Surrogate-model predictions

CoGa(111) on top of Cu₃Al(021)
functional: ML-predicted r2SCAN+rVV10
work of separation: 3.35 J/m²

CaF₂(110) on top of YCrO₃(100)
functional: ML-predicted r2SCAN+rVV10
work of separation: 1.35 J/m²